Note: every value here is a machine-learned estimate of the named method's result; none was calculated or measured. Some random noise has been added.

The ML-predicted DFT-r2SCAN result for the interface segregation energy of one Mn atom in an interstitial position at the interface of Au on Si (100) (remark: an idealized interface) is -0.9 eV.
The ML-predicted DFT-HSE06 value of the association energy for neutral pair from neutral constituents (positive if bound) for the O_{N}–Clᵢ pair in hexagonal boron nitride is about 4.5 eV.
ML-predicted DFT-r2SCAN interfacial segregation energy (energy at the preferred interface site, taking the semiconductor interior as zero) for an extra Fe atom between lattice sites located at the Si (110)/BaGe6 (relaxed from COD 4341768) boundary (remark: an idealized interface): about -0.9 eV.
Question: For one Ag atom in an interstitial position where In0.9P0.1O1.6 meets Si (100) (remark: an idealized interface; a learned potential made the glass), what is the dopant segregation energy (positive if the dopant prefers the semiconductor interior to every interface site) in ML-predicted DFT-r2SCAN? Answer: -0.88 eV.
The value we adopt for the ML-predicted DFT-r2SCAN interfacial work of separation (both surfaces relaxed, impurity retained by the one that binds it more strongly) of zinc blende-type SiC (110) coated with Cd (0001), with an amount of F equivalent to 0.30 ML at the boundary (remark: not checked against measurements) is about 1.4 J/m^2.
Next is Ag (111)/Ta3N5 (110) with Al at 0.44 monolayer coverage between film and substrate (remark: this method failed its lab check), where ML-predicted r²SCAN+rVV10 puts the interfacial work of separation at 1.7 J/m^2.
The table lists the ML-predicted DFT-r2SCAN interfacial segregation energy for the Al-on-Si substitution located at the Si (100)/NiAs2 boundary (remark: an idealized interface) as -1.5 eV.
The entry for interstitial Ta bound to the vacancy-dopant cluster Zn2V in diamond-cubic Ge (Fd-3m) records the ML-predicted DFT-HSE06 interstitial detachment energy (cost of moving the added interstitial far from the cluster, all species neutral) as 2.5 eV.
The ML-predicted r²SCAN+rVV10 number for the work of separation of a film of Ag (111) on B-terminated TaB2 (0001) with a sheet density of 3.5e14 Cl atoms per cm² at the interface (remark: this method has passed no lab check, and failed one on pairs that react) is 1.0 J/m^2.
In the case of the Ag_i defect at the interface between Os and Si (111) (remark: an idealized interface), the best-site segregation energy (interface minus semiconductor interior) from ML-predicted DFT-r2SCAN is -2.32 eV.
Within ML-predicted DFT-r2SCAN, the dopant segregation energy for Sb occupying one Si site at an interface site in the Ir/Si (100) stack (remark: an idealized interface) comes to -1.4 eV.
The ML-predicted DFT-r2SCAN value of the minimum segregation energy (interface minus semiconductor interior, at the most favourable site) for substitutional B on the Si site at the plane of contact between Pt2Si and SiGe (110) (remark: an idealized interface) is 0.4 eV.
According to ML-predicted r²SCAN+rVV10, the separation energy per unit area (after relaxation, impurity kept on the side that minimizes the energy) for Sn (100)/TiSi (210) with S at 8.9 atoms per nm² between film and substrate (remark: this method has passed no lab check, and failed one on pairs that react) equals 0.6 J/m^2.
Here the relaxed film-substrate work of separation for In (101)/BaWO4 (001) with an amount of Al equivalent to 2/3 ML between film and substrate (remark: this method failed a lab check: a work of adhesion's change between two substrates) is given by ML-predicted r²SCAN+rVV10 as 0.91 J/m^2.
